crystal; space group; case; theory; remark; defect formation energy at mid-gap [eV]
RbTiVS4; Cm; Rb vacancy, in the growth that favours it most; ML-r2SCAN with HSE06 band edges; further charges may be stable; 0.4